Properties predicted by machine learning for real and hypothetical materials (not calculations):

Cu2InAlSeS3 [P1], Li on In's site | an ML model of the study of a defect (r2SCAN, against HSE06's band edges) (remark: further charges may be stable) | defect's formation energy in mid-gap, under the growth that favours it 0.73 eV
In2CuPS2 [I-4m2, #119], substitutional Ho impurity at the In site (HoIn), at the chemical potential limit most favorable to the defect | ML-r2SCAN with HSE06 band edges (remark: further charges may be stable) | formation energy with Fermi level in mid gap 1.32 eV
CdGeAsP [I212121, #24], substitutional O impurity at the As site (OAs), at the chemical potential limit most favorable to the defect | ML-r2SCAN+rVV10 with HSE06 band edges (remark: further charges may be stable) | formation energy with Fermi level in mid gap 1.97 eV
Bi3Al3YLaBa2O14 [P-1, #2], Bi vacancy defect (VBi), at the chemical potential limit most favorable to the defect | ML-r2SCAN with HSE06 band edges (remark: further charges may be stable) | formation energy with Fermi level in mid gap 1.78 eV